Compound, Space group, Case, Theory, Remark, Result
KGdHfO₄, Pbcm, -, ML-r2SCAN meta-GGA, -, electronic permittivity by r2SCAN 3.68
monolayer MoS2 on Cu3Au(111), -, -, ML-r2SCAN+rVV10, -, unrelaxed work of separation 0.84 J/m²
amorphous Mo73Ta27 oxynitride with 30% N, -, -, ML-r2SCAN with HSE06's shift, a learned potential made the glass; this method failed a lab check, estimated Tauc gap 3.22 eV
"As-S-Ga-Ge-Se glass (24 at.% S, 20 at.% Ga, 13 at.% Ge and 11 at.% Se, balance As)", -, -, an ML model of a learned potential, -, density 4.20 g/cm³
Cu₇Ru₅, C2/m, "vacancy-mediated Cu self-diffusion, path: the easiest", ML-r2SCAN on a learned potential's paths, -, migration barrier 0.80 eV
Zn₁₅SnS₁₆, P3m1, "Sn–S antisite pair, charge: 0", ML-r2SCAN meta-GGA, -, energy to exchange two nearby atoms 3.72 eV
Y10Ru5Au3C5N2, P4/mmm, -, ML-r2SCAN meta-GGA, -, plasma frequency 3.36 eV
Cs₈CdCu₆Ag₂As₆, Cm, -, ML-r2SCAN+rVV10, -, electron effective mass 0.52 electron masses
junction between InGaAs (In content 31.25%) and InAlP (In content 56.25%) grown on GaP(110), -, -, ML-HSE06 + spin-orbit coupling, this method failed a lab check, electron barrier from the first layer into the second 0.07 eV
In2GeSe, I-42d, (100) surface, ML-r2SCAN meta-GGA, -, adsorption energy of CH3 by r2SCAN 0.73 eV
Ta₂BC (010), Cmcm, -, ML-r2SCAN meta-GGA, -, work function 4.24 eV
ScLa₃ (21-31), P6/mmm, -, ML-r2SCAN meta-GGA, -, surface energy 0.86 J/m²
NbMnSi, P-62m, -, ML-r2SCAN meta-GGA, -, plasma frequency 1.95 eV
Pd2CaGe, Fmmm, -, ML-HSE06 hybrid DFT, -, estimated band gap 0.00 eV
CdMn2Cl6, P-31m, -, ML-r2SCAN+U+rVV10, -, hole mass 4.2 m_e
MgSn₂O₅, Cmcm, substitutional Fe impurity at the Sn site (FeSn), ML-r2SCAN with HSE06 band edges, further charges may be stable, transition level above valence band (0/-1) 2.14 eV
TiB on 6H-SiC(000-1), -, -, ML-r2SCAN meta-GGA, -, interface energy 1.62 J/m²
amorphous La52As48 oxynitride with 28% N, -, -, ML-r2SCAN meta-GGA, a learned potential made the glass, formation energy -2.36 eV/atom
Ag₂SnZrTe₄, C2/c, -, ML-r2SCAN+rVV10, -, electron effective mass 0.47 electron masses
junction between AlGaN (Al content 12.5%) and MgZnO (Mg content 37.5%) grown on GaN(0001), -, -, ML-HSE06 + spin-orbit coupling, this method failed a lab check, electron barrier from the first layer into the second -0.01 eV
Sr₂NiZn₃, P-62m, "Ni–Zn antisite pair, charge: 0", ML-r2SCAN meta-GGA, -, energy to exchange two nearby atoms 0.33 eV
C₂₆H₂₄Cl₆N₂O₂Ir, P-1, -, ML-r2SCAN+rVV10, -, electron effective mass 12.2 electron masses
SrI₂, P-3m1, temperature: 300, ML-r2SCAN+rVV10, -, mean lattice thermal conductivity with one isotope of each element at 300 K by the Boltzmann equation in r2SCAN 1.56 W/(m K)
LiCu₃Sn₂O₆, C2/m, -, ML-r2SCAN meta-GGA, -, estimated band gap 0.99 eV